These calculated values have been blurred a little, so none is exact.

Going by approximate HSE06 + spin-orbit coupling, the conduction-band edge of InAs0.4375P0.5625 above that of InAs0.125P0.875 for the InAs1−xPx (x = 0.875)/InAs1−xPx (x = 0.5625) interface on InAs0.125P0.875(001) should be -0.2 eV.
For the Si1−xGex (x = 0.25)/Ge interface on Si(001), we find the approximate HSE06 + spin-orbit coupling conduction-band edge of Ge above that of Si0.75Ge0.25 to be about 0.5 eV.
As for the InP/In0.5625Ga0.4375As0.875P0.125 interface on InP(001), the conduction-band edge of In0.5625Ga0.4375As0.875P0.125 above that of InP with approximate HSE06 + spin-orbit coupling comes out at -0.6 eV.
Checked the approximate dielectric-dependent hybrid + spin-orbit coupling conduction-band edge of LaScO3 above that of SrHfO3 for the SrHfO3/LaScO3 interface on KNbO3(001) (remark: this method failed a lab check: barrier for electrons) and got 0.2 eV.
We report the approximate HSE06 + spin-orbit coupling conduction-band edge of In0.1875Ga0.8125As above that of In0.5Ga0.5P for the InxGa1−xP (x = 0.5)/InxGa1−xAs (x = 0.1875) interface on AlAs(110) as -0.63 eV.
Estimated conduction-band edge of AlAs0.125P0.875 above that of GaAs0.125P0.875 for the GaAs1−xPx (x = 0.875)/AlAs1−xPx (x = 0.875) interface on AlP(001) (approximate HSE06 + spin-orbit coupling): about -0.60 eV.
According to approximate HSE06 + spin-orbit coupling, the conduction-band edge of ZnS0.5Te0.5 above that of ZnSe for ZnSe/ZnS0.5Te0.5 on GaAs(110) equals about 0.43 eV.
Checked the approximate HSE06 + spin-orbit coupling conduction-band edge of MgS0.875Te0.125 above that of GaAs for GaAs/MgS0.875Te0.125 on GaAs(110) (remark: this method failed a lab check: barrier for electrons) and got 0.49 eV.
Using approximate HSE06 + spin-orbit coupling, we find that the conduction-band edge of In0.625Al0.375As above that of GaAs0.375Sb0.625 for the GaAs1−xSbx (x = 0.625)/InxAl1−xAs (x = 0.625) interface on InP(001) is -0.21 eV.
For the In0.0625Ga0.9375As0.8125P0.1875/AlxGa1−xAs (x = 0.125) interface on GaAs(001), approximate HSE06 + spin-orbit coupling gives the conduction-band edge of Al0.125Ga0.875As above that of In0.0625Ga0.9375As0.8125P0.1875 as 0.11 eV.
Estimated conduction-band edge of LaAl0.25Sc0.75O3 above that of BiScO3 for the BiScO3/LaAlxSc1−xO3 (x = 0.25) interface on K0.5Na0.5TaO3(001) (remark: this method failed a lab check: barrier for electrons) (approximate dielectric-dependent hybrid + spin-orbit coupling): 2.1 eV.
When MgS0.375Se0.625/Zn0.3125Cd0.6875Se on InP(001) is treated with approximate HSE06 + spin-orbit coupling, the conduction-band edge of Zn0.3125Cd0.6875Se above that of MgS0.375Se0.625 is -1.15 eV.
Modelling the KNbO3/KxAg1−xNbO3 (x = 0.5) interface on KNbO3(001) (remark: this method failed a lab check: barrier for electrons) with approximate dielectric-dependent hybrid + spin-orbit coupling, one finds that the conduction-band edge of K0.5Ag0.5NbO3 above that of KNbO3 is about 0.27 eV.
The short answer is that the approximate HSE06 + spin-orbit coupling conduction-band edge of Hg0.25Mg0.75S above that of Cd0.6875Mg0.3125S for the CdxMg1−xS (x = 0.6875)/HgxMg1−xS (x = 0.25) interface on MgS0.5625Se0.4375(001) is -0.1 eV.
Approximate HSE06 + spin-orbit coupling conduction-band edge of In0.25Ga0.75As above that of InAs for the InAs/InxGa1−xAs (x = 0.25) interface on In0.5Al0.5As(001): about 0.38 eV.
